Estimates for ideal, clean interfaces

ML-r2SCAN+rVV10 predicts that Sn(100) on HfSiO4(100) (zircon structure) (remark: this method failed a lab check: a work of adhesion's change between two substrates) has an ideal work of separation of 0.53 J/m^2. ML-r2SCAN+rVV10 predicts that the tetragonal MoO$_{2}$ (100)/FeB-type ZrGe (001) interface has an ideal work of separation of 1.4 J/m^2. ML-r2SCAN+rVV10 predicts that Fm-3m Co(111) on Pm-3m ScPd3(111) has an ideal work of separation of 3.41 J/m^2. ML-r2SCAN+rVV10 gives Fm-3m CaO(100) on P42/mnm Bi2MgO6(110) an ideal work of separation of 1.26 J/m^2. ML-r2SCAN+rVV10 predicts that the WC-type MoP (10$\bar{1}$1)/rhombohedral RbDyO$_{2}$ (0001) interface (remark: this method failed a lab check: work of separation) has an ideal work of separation of 0.42 J/m^2. ML-r2SCAN+rVV10 predicts that the hexagonal Ti$_{5}$Si$_{3}$ (10$\bar{1}$1)/tetragonal W$_{2}$B (101) interface has an ideal work of separation of 5.27 J/m^2. ML-r2SCAN+rVV10 gives the tetragonal Zr$_{2}$Ni (101)/trigonal TiTe$_{2}$ (0001) interface an ideal work of separation of 1.86 J/m^2. ML-r2SCAN+rVV10 gives Im-3m Fe(110) on Pm-3m ZrRh3(110) an ideal work of separation of 4.66 J/m^2. ML-r2SCAN+rVV10 predicts that the orthorhombic SrSn (010)/tetragonal PdHg (110) interface has an ideal work of separation of 1.26 J/m^2. ML-r2SCAN+rVV10 gives the fcc Al (111)/cubic PtSn$_{2}$ (111) interface an ideal work of separation of 1.3 J/m^2. ML-r2SCAN+rVV10 predicts that Im-3m Mo(111) on P4/mmm FeNi(101) has an ideal work of separation of 4.11 J/m^2. ML-r2SCAN+rVV10 gives Im-3m Nb(100) on Fm-3m LiBr(100) (remark: this method failed a lab check: work of separation) an ideal work of separation of 0.71 J/m^2. ML-r2SCAN+rVV10 predicts that the ZrSi2-type HfGe$_{2}$ (021)/hexagonal Re (0001) interface has an ideal work of separation of 3.53 J/m^2. ML-r2SCAN+rVV10 predicts that the tetragonal PbTiO$_{3}$ (100)/tetragonal Sm$_{2}$O$_{2}$Te (102) interface has an ideal work of separation of 1.72 J/m^2. ML-r2SCAN+rVV10 gives the cubic Li$_{3}$Sb (110)/orthorhombic Ca$_{3}$AsN (100) interface an ideal work of separation of 1 J/m^2. ML-r2SCAN+rVV10 gives the fcc Ni (100)/trigonal CaMg$_{2}$N$_{2}$ (10$\bar{1}$1) interface (remark: this method failed a lab check: work of separation) an ideal work of separation of 1.25 J/m^2. ML-r2SCAN+rVV10 predicts that I-4 Ni3P(110) on Fd-3m Ti2C(110) has an ideal work of separation of 4.09 J/m^2. ML-r2SCAN+rVV10 gives Ce (111) on anti-CdI2-structured Ta$_{2}$C (0001) (remark: this method has passed no lab check, and failed one on pairs that react) an ideal work of separation of 3.61 J/m^2. ML-r2SCAN+rVV10 predicts that the hexagonal V$_{2}$AlC (0001)/α-AlAsO$_{4}$ (01$\bar{1}$2) interface (remark: this method failed a lab check: work of separation) has an ideal work of separation of 3.58 J/m^2. ML-r2SCAN+rVV10 predicts that the tetragonal Sn (101)/tetragonal Sr$_{2}$TiO$_{4}$ (110) interface (remark: this method failed a lab check: work of separation) has an ideal work of separation of 0.58 J/m^2. ML-r2SCAN+rVV10 gives the rhombohedral CaSnF$_{6}$ (01$\bar{1}$2)/rhombohedral Al$_{6}$Ge$_{5}$ (10$\bar{1}$1) interface an ideal work of separation of 1.02 J/m^2. ML-r2SCAN+rVV10 predicts that the tetragonal AlInAs$_{2}$ (100) [zincblende (110)]/M-LiTa$_{3}$O$_{8}$ (110) interface has an ideal work of separation of 0.7 J/m^2. ML-r2SCAN+rVV10 gives the cubic LaSn$_{3}$ (110)/cubic LaCd (111) interface an ideal work of separation of 2.19 J/m^2. ML-r2SCAN+rVV10 predicts that Ti(0001) on YB2(10−11) (aluminium diboride structure) (remark: this method has passed no lab check, and failed one on pairs that react) has an ideal work of separation of 3.48 J/m^2.